Rough figures, taken from calculations and perturbed at random

formula	space group	system	method	remark	result
zinc-blende GaAs	-	magnesium at a gallium site beside beryllium in place of one gallium atom	approximate HSE06	-	Fermi-level-dependent binding energy at the valence band's top -0.33 eV
ZnS	-	diffusing Ge interstitials with charge 0, zinc-blende	approximate HSE06	-	energy barrier for diffusion (excluding formation) (in all three dimensions) 0.74 eV
Au	-	diffusing He interstitials, fcc	approximate r2SCAN	The final single points moved r2SCAN's barrier by -0.08 eV, so it depends on the k-points, or on which electronic state a run finds	long-range migration barrier (in all three dimensions) 0.05 eV
InGaZnO4	P2/m	N_O substitution beside Mg substituting for Zn, an ordered alloy	approximate HSE06	Mg_Zn–N_O(+4) has rearranged away from the named sites; Mg_Zn–N_O(+4) may not be converged; N_O(+4) may not be converged	binding energy of the pair in charge state +4 -0.39 eV
C-type Sc2O3	-	N atom occupying an O site paired with Si in place of one Sc atom	approximate HSE06	-	energy of the +5/+4 transition above the valence band top 0.81 eV
hexagonal GaN	-	nearest-neighbor pair of a Zn_Ga substitution and manganese substituting for gallium	approximate HSE06	-	Fermi-level-dependent binding energy at the valence band's top 0.95 eV
orthorhombic YF3	-	interstitial K atoms, q = +1	approximate r2SCAN	-	migration barrier (along [0 1 0]) 0.24 eV
Cu2O	Pn-3m	chlorine atom occupying an oxygen site next to an oxygen vacancy	approximate HSE06	-	binding energy for E_F pinned at mid-gap 0.09 eV
zinc-blende AlAs	-	nearest-neighbor pair of a vacant aluminum site and substitutional tellurium on the arsenic sublattice	approximate HSE06	-	-1/-2 thermodynamic level (from VBM) 0.78 eV
wurtzite AlN	-	extra H atom between lattice sites in the first coordination shell of the N interstitial	approximate HSE06	-	ε(0/-2) measured down from the conduction band edge 1.25 eV
ferroelectric orthorhombic HfO2	-	N_O substitution paired with a Ti atom occupying a Hf site	approximate HSE06	-	binding energy (positive if they attract) (between neutral defects) 0.56 eV
Hf0.5Zr0.5O2 in hafnia's polar orthorhombic form, with Hf and Zr in alternate (001) planes	-	La_Hf-Si_Hf complex	approximate HSE06	-	binding energy (positive if they attract) (La_Hf(-1) + Si_Hf(+1) → La_Hf–Si_Hf(0)) 0.33 eV